Predictions of a model fitted to DFT for materials that may not exist

With ML-r2SCAN+rVV10 with HSE06 band edges, we obtain for tetragonal BaTiO₃ (210)/orthorhombic Sb₂S₃ (100) a valence band discontinuity ΔEv (positive if higher in BaTiO₃) of -1.50 eV.
With ML-r2SCAN+rVV10 with HSE06 band edges, we obtain for cubic ZrO₂ (111)/orthorhombic BaZnOS (010) a valence band discontinuity ΔEv (positive if higher in ZrO₂) of -1.41 eV.
Calculations on F-43m HfPdSn(110) on F-43m ZnTe(100) with ML-r2SCAN+rVV10 with HSE06 band edges yield a valence band discontinuity ΔEv (positive if higher in HfPdSn) of 0.70 eV.
With ML-r2SCAN+rVV10 with HSE06 band edges, we obtain for ilmenite-type CaSnO₃ (0001)/perovskite GdScO₃ (110) (remark: 4f levels left out) a valence band discontinuity ΔEv (positive if higher in CaSnO₃) of -1.10 eV.
With ML-r2SCAN+rVV10 with HSE06 band edges, we obtain for TiO₂ (112) (I4₁/amd)/rhombohedral Ba₂NF (10-14), coincidence cell 2 a valence band discontinuity ΔEv (positive if higher in TiO₂) of -3.00 eV.
Calculations on tetragonal ZrO₂ (001)/tetragonal BaTiO₃ (210), coincidence cell 4 with ML-r2SCAN+rVV10 with HSE06 band edges yield a valence band discontinuity ΔEv (positive if higher in ZrO₂) of -1.20 eV.
Calculations on P-31m CdAs2O6(10-11) on I4/mmm OsAl2(001) with ML-r2SCAN+rVV10 with HSE06 band edges yield a valence band discontinuity ΔEv (positive if higher in CdAs₂O₆) of -3.42 eV.
With ML-r2SCAN+rVV10 with HSE06 band edges, we obtain for orthorhombic BaNb₂O₆ (010)/TiO₂ (110) (P4₂/mnm) a valence band discontinuity ΔEv (positive if higher in BaNb₂O₆) of -0.66 eV.
With ML-r2SCAN+rVV10 with HSE06 band edges, we obtain for Cmcm Ta3N5(110) on P4/nmm AgLaOS(001) a valence band discontinuity ΔEv (positive if higher in Ta₃N₅) of -0.70 eV.
With ML-r2SCAN+rVV10 with HSE06 band edges, we obtain for cubic InSb (110)/cubic LaAlO₃ (110), coincidence cell 2 a valence band discontinuity ΔEv (positive if higher in InSb) of 3.15 eV.
With ML-r2SCAN+rVV10 with HSE06 band edges, we obtain for tetragonal AgInSe₂ (101)/α-Cr₂O₃ (0001) a valence band discontinuity ΔEv (positive if higher in AgInSe₂) of 1.39 eV.
With ML-r2SCAN+rVV10 with HSE06 band edges, we obtain for cubic K₂PdCl₆ (110)/cubic GaAs (110), coincidence cell 2 a valence band discontinuity ΔEv (positive if higher in K₂PdCl₆) of -1.73 eV.
Calculations on cubic Sc₂O₃ (100)/rhombohedral Al₂O₃ (0001) with ML-r2SCAN+rVV10 with HSE06 band edges yield a valence band discontinuity ΔEv (positive if higher in Sc₂O₃) of 0.40 eV.
Calculations on R-3m RbHoS2(0001) on Fm-3m HfO2(111) with ML-r2SCAN+rVV10 with HSE06 band edges (remark: 4f levels left out) yield a valence band discontinuity ΔEv (positive if higher in RbHoS₂) of 4.88 eV.
With ML-r2SCAN+rVV10 with HSE06 band edges, we obtain for Imma Zn2SnO4(101) [spinel (111)] on R-3m Bi2Te3(0001) a valence band discontinuity ΔEv (positive if higher in Zn₂SnO₄) of -0.61 eV.
With ML-r2SCAN+rVV10 with HSE06 band edges, we obtain for rock-salt LiI (100)/orthorhombic SrGd₂O₄ (001) (remark: 4f levels left out) a valence band discontinuity ΔEv (positive if higher in LiI) of 0.69 eV.
With ML-r2SCAN+rVV10 with HSE06 band edges, we obtain for Pbcm CaNb2O4(010) on P2/c GdTaO4(010) (remark: 4f levels left out) a valence band discontinuity ΔEv (positive if higher in CaNb₂O₄) of 5.09 eV.
With ML-r2SCAN+rVV10 with HSE06 band edges, we obtain for tetragonal InGaAs₂ (112) [zincblende (110)]/tetragonal RbAlF₄ (001) a valence band discontinuity ΔEv (positive if higher in InGaAs₂) of 2.57 eV.
Calculations on hexagonal WS₂ (0001)/orthorhombic SrZnO₂ (001) with ML-r2SCAN+rVV10 with HSE06 band edges yield a valence band discontinuity ΔEv (positive if higher in WS₂) of 1.08 eV.
Calculations on Cmcm Al2TiO5(010) on P-31m SrSb2O6(11-20) with ML-r2SCAN+rVV10 with HSE06 band edges yield a valence band discontinuity ΔEv (positive if higher in Al₂TiO₅) of 0.67 eV.
With ML-r2SCAN+rVV10 with HSE06 band edges, we obtain for rhombohedral RbSmS₂ (10-11)/antifluorite Mg₂Si (110) (remark: 4f levels left out) a valence band discontinuity ΔEv (positive if higher in RbSmS₂) of -2.46 eV.
With ML-r2SCAN+rVV10 with HSE06 band edges, we obtain for cubic BAs (100)/tetragonal HfO₂ (001), coincidence cell 2 a valence band discontinuity ΔEv (positive if higher in BAs) of 4.99 eV.
Calculations on Fm-3m Cs2ZrCl6(110) on I-42d CuGaS2(110), fit 2 with ML-r2SCAN+rVV10 with HSE06 band edges yield a valence band discontinuity ΔEv (positive if higher in Cs₂ZrCl₆) of -2.90 eV.
With ML-r2SCAN+rVV10 with HSE06 band edges, we obtain for tetragonal AuI (001)/orthorhombic SrN₆ (001) a valence band discontinuity ΔEv (positive if higher in AuI) of 2.37 eV.
Calculations on CaFe2O4-type SrY₂O₄ (001)/antifluorite Na₂O (111) with ML-r2SCAN+rVV10 with HSE06 band edges yield a valence band discontinuity ΔEv (positive if higher in SrY₂O₄) of -0.99 eV.
With ML-r2SCAN+rVV10 with HSE06 band edges, we obtain for orthorhombic ZnGeN₂ (010)/cubic BaSnO₃ (100) a valence band discontinuity ΔEv (positive if higher in ZnGeN₂) of 1.21 eV.
With ML-r2SCAN+rVV10 with HSE06 band edges, we obtain for orthorhombic LaOS (110)/cubic Ge (111) a valence band discontinuity ΔEv (positive if higher in LaOS) of -0.51 eV.
Calculations on orthorhombic GeSe (001)/cubic InP (100) with ML-r2SCAN+rVV10 with HSE06 band edges yield a valence band discontinuity ΔEv (positive if higher in GeSe) of 0.34 eV.
With ML-r2SCAN+rVV10 with HSE06 band edges, we obtain for orthorhombic SrCaSi (001)/X₁-La₂SiO₅ (100) a valence band discontinuity ΔEv (positive if higher in SrCaSi) of 4.37 eV.
Calculations on rhombohedral RbLaO₂ (10-11)/hexagonal CdS (11-20) with ML-r2SCAN+rVV10 with HSE06 band edges yield a valence band discontinuity ΔEv (positive if higher in RbLaO₂) of -0.02 eV.
With ML-r2SCAN+rVV10 with HSE06 band edges, we obtain for P42/mnm MgF2(100) on Fm-3m BaSe(100) a valence band discontinuity ΔEv (positive if higher in MgF₂) of -5.47 eV.
With ML-r2SCAN+rVV10 with HSE06 band edges, we obtain for P63/mmc GaS(0001) on F-43m BAs(111)B a valence band discontinuity ΔEv (positive if higher in GaS) of -0.99 eV.